Approximate values from a learned model for known or invented materials (not calculations)

Calculations on a (10-12)-oriented surface of LiRhAl2 [P-3m1] with ML-r2SCAN yield a work function of 3.84 eV.
With ML-r2SCAN+rVV10 with HSE06 band edges, we obtain for X2 oxyorthosilicate-structured Y2SiO5(−111) with a TiN(001) overlayer an electron barrier of 2.01 eV.
With ML-r2SCAN, we obtain for Mg3YAu2 [Cmmm] an estimated band gap of 0.00 eV.
With ML-r2SCAN, we obtain for Hf9GeSi4 [I4/mcm] a mean linear thermal expansion at 300 K of 7.7 ppm/K.
Calculations on 2L-NbTe2I2 with ML-r2SCAN+rVV10 (remark: this method failed a lab check) yield a work of separation of 0.238 J/m².
Calculations on YBiO3 [P2_1/c] with ML-r2SCAN yield an electronic permittivity of 4.71.
With an ML model of a learned potential, we obtain for amorphous As20Ga10Te8Se62 a density of 4.49 g/cm³.
With ML-r2SCAN, we obtain for a (0001)-oriented surface of MnIr3Al2 [P-3m1] a work function of 4.65 eV.
With ML-r2SCAN with HSE06 band edges, we obtain for Co on Mg's site in Th3MgAsCN5 [Ia-3] (in the growth that favours it most) (remark: further charges may be stable) a formation energy with Fermi level in mid gap of 1.96 eV.
With ML-r2SCAN+rVV10, we obtain for Ca3GaCoGe9Se15 [C2] a shear modulus of 20.4 GPa.
Calculations on the (10-13) surface of Ba2InGeSi2 [P63/mmc] with ML-r2SCAN yield a work function of 3.07 eV.
With ML-r2SCAN+rVV10, we obtain for a (001)-oriented surface of Ni8Sb2As9Pd9 [P4_2/n] a work function of 4.86 eV.
With ML-r2SCAN, we obtain for ZnSiAsP [I2_12_12_1] a mean electron effective mass of 0.38 electron masses.
Calculations on a (101)-oriented surface of TiBeB [Imma] with ML-r2SCAN yield an adsorption energy of F by r2SCAN of -2.65 eV.
With ML-r2SCAN with HSE06 band edges, we obtain for a Nb3In/Ga2AsSb(001) stack (remark: this method failed a lab check) an electron barrier of 0.10 eV.
With ML-r2SCAN with HSE06 band edges, we obtain for a ZrGa/AlN(10-10) stack (remark: this method failed a lab check) an electron barrier of 2.51 eV.
Calculations on a (100)-oriented surface of Ir4Ge3Tm5 [P2_1] with ML-r2SCAN yield an adsorption energy of OOH by r2SCAN of 1.59 eV.
With ML-r2SCANh, we obtain for Ge2TeSnO6 [R3m] a static dielectric constant of 11.4.
Calculations on PrPdTe2 [Pbcm] with ML-HSE06 (remark: 4f levels left out) yield an estimated band gap of 0.00 eV.
Calculations on Cu3(NO4)2 [P2_1/c] with ML-HSE06 yield an electronic permittivity of 3.41.
Calculations on crystalline HfCd on amorphous ZrO2 with 2 O/nm² between them with ML-r2SCAN (remark: a learned potential made the glass) yield a unrelaxed work of separation of 3.83 J/m².
With ML-r2SCAN, we obtain for a (011)-oriented surface of Sc3Cu11 [Immm] a work function of 4.06 eV.
Calculations on GaSb/CdTe on a (110) CdSe0.6875Te0.3125 substrate with ML-HSE06 + spin-orbit coupling (remark: this method failed a lab check) yield an electron barrier from the first layer into the second of 0.33 eV.
With ML-r2SCAN, we obtain for Zn2BaS3 [C2/m] a hole mass of 1.01 m_e.
Calculations on B-type pentoxide-structured Ta2O5(100) with a Tl(0001) overlayer with ML-r2SCAN+rVV10 (remark: this method failed a lab check) yield a work of separation of 0.47 J/m².
Calculations on Ruddlesden-Popper Ca3Ti2O7 (at 300 K) with ML-r2SCAN+U yield an isotopically pure lattice thermal conductivity of 3.5 W/(m K).
Calculations on a neutral O vacancy in La3Ga2CrO9 [C2] (O-rich) with ML-r2SCAN yield a formation energy of 5.19 eV.
Calculations on MgMn2As2 [P-3m1] with ML-r2SCAN yield a formation energy of -0.58 eV per atom.
Calculations on Au and Rh on each other's sites in ZrRhAu [Cmcm] (charge: 0) with ML-r2SCAN yield an energy to exchange two nearby atoms of 0.39 eV.
With ML-r2SCAN+rVV10, we obtain for CsScSeS4 [P2_1/m] a formation energy of -1.17 eV per atom.
Calculations on β-Al0.75In0.25GaO3/β-(Al0.375Ga0.625)2O3 on a (−201) β-In0.25Ga1.75O3 substrate with an ML model of a dielectric-dependent hybrid + spin-orbit coupling (remark: this method failed a lab check) yield an electron barrier from the first layer into the second of 0.01 eV.
With ML-HSE06 + spin-orbit coupling, we obtain for InAlP (In content 87.5%)/AlAsSb (Sb content 37.5%) on a (110) GaAs substrate (remark: this method failed a lab check) a hole barrier from the first layer into the second of -0.53 eV.